Estimates from a network trained on simulations for real and hypothetical materials.

* In2AlGe2 (C2/m, #12): ML-r²SCAN L* value 85.8
* CaRh2PdN (P4/mmm): ML-r²SCAN L* value 79.5
* Be6Ni2Pt15W3 (Pnma, #62): ML-r²SCAN L* value 82.2
* Sc4Rh7As6 (P-6c2, #188): ML-r²SCAN L* value 74.9
* La2Co4ZnP3 (P-4m2, #115): ML-r²SCAN L* value 74.8
* Zr3Au4Hf4 (Immm): ML-r²SCAN L* value 78.6
* RhIrPd (P4/nmm, #129): ML-r²SCAN L* value 91.0
* Hf3IrPd (Cmcm, #63): ML-r²SCAN L* value 78.4